Compound  Space group  Functional  Remark  Excess of the smallest direct bandgap over the fundamental bandgap at the DD-r2SCANH level [eV]
orthorhombic SrSb2Se2S2  F222, no. 22  ML-DD-r²SCANH with spin-orbit coupling  -  0.063
monoclinic RbTa3O8 (rubidium tantalum oxide)  P21/m, no. 11  ML-DD-r²SCANH with spin-orbit coupling  -  0.064
monoclinic LiCu2TaSe2S2  P21, no. 4  ML-DD-r²SCANH with spin-orbit coupling  -  0.325
monoclinic InNb3O9 (indium niobium oxide)  C2/c, no. 15  ML-DD-r²SCANH with spin-orbit coupling  -  0.057
triclinic Cu3Al13O26H10  P-1, no. 2  ML-DD-r²SCANH with spin-orbit coupling  -  0.034
cubic neodymium stannate  Fd-3m, no. 227  ML-DD-r²SCANH with spin-orbit coupling  4f levels left out  0.015
triclinic LiZn3GaS5 (lithium zinc gallium sulfide)  P1, no. 1  ML-DD-r²SCANH with spin-orbit coupling  -  0.000
Rb4Cd8Hg3S13  P42/mmc  ML-DD-r²SCANH with spin-orbit coupling  -  0.004